Rough figures, taken from calculations and perturbed at random

HfO2 [Pca21], Mg on Hf's site next to interstitial H by approximate hybrid DFT (HSE06) (remark: the host may rearrange around Mg_Hf–H_i(+1)) -> (−1/+1) defect level above the top of the valence band 0.83 eV
Ge, vacancy–fluorine complex (Vac_Ge–Fᵢ) by approximate hybrid DFT (HSE06) -> (−2/−1) defect level above the top of the valence band 0.86 eV
alpha-Al₂O₃, chlorine–germanium complex (ClO–GeAl) by approximate hybrid DFT (HSE06) -> (0/+2) defect level above the top of the valence band 4.86 eV
hexagonal BN, boron–silicon complex (BN–SiB) by approximate hybrid DFT (HSE06) (remark: B_N–Si_B(-3) may not be converged) -> (−3/−1) defect level above the top of the valence band 5.18 eV
monoclinic HfZrO₄ [Pc, no. 7], gallium–tungsten complex (GaHf–WHf), compositionally ordered alloy by approximate hybrid DFT (HSE06) (remark: some electrons of Ga_Hf–W_Hf(-4) may be the host's own; a level of Ga_Hf–W_Hf may be missing) -> (−4/−2) defect level above the top of the valence band 5.76 eV
InGaZnO4 [P2/m], Zn vacancy, an ordered alloy by approximate hybrid DFT (HSE06) (remark: the host may rearrange around v_Zn(+1); a lower state of v_Zn(+1) may be missing) -> (−2/+1) defect level above the top of the valence band 1.19 eV